README: all listed values are machine-learned estimates of what the stated method would give and should not be cited as calculations or measurements. Some random noise has been added.

The value we adopt for the estimated r2SCAN segregation energy (minimum dopant energy over interface sites minus its energy within the semiconductor) of an interface between Nb3Ga and Si(111) containing Zr at an interstitial site (remark: an idealized interface) is -3.3 eV.
Using estimated r2SCAN, we find that the best-site segregation energy (interface minus semiconductor interior) for one Zr atom in an interstitial position at the Rh/Ge(110) interface (remark: an idealized interface) is -3.3 eV.
For a system consisting of the Nb_i defect at the CuAl/Si(111) interface (remark: an idealized interface), the estimated r2SCAN dopant segregation energy (positive if the dopant prefers the semiconductor interior to every interface site) is about -2.4 eV.
Our estimated r2SCAN estimate of the segregation energy (best interface site versus semiconductor bulk, negative values favour pile-up) for a single Be atom replacing Si at the interface of Si(111) with an overlayer of PdCu3 (remark: an idealized interface) is -1.55 eV.
The estimated r2SCAN result for the segregation energy of B at a site normally held by Si at the interface of Si(111) with an overlayer of Pb (remark: an idealized interface) is 0.06 eV.
Applied to N substituting for Si at the interface of Si(001) with an overlayer of a-In0.8Nb0.2O1.7 (remark: an idealized interface; a learned potential made the glass), estimated r2SCAN gives the segregation energy per dopant atom as -2.19 eV.
The estimated r2SCAN data give the interface segregation energy (referenced to the dopant inside the semiconductor, negative if the best interface site attracts it) for Mo3Ge (A15) on Si(110) with Te on a host lattice site at the interface (remark: an idealized interface) as -2.0 eV.
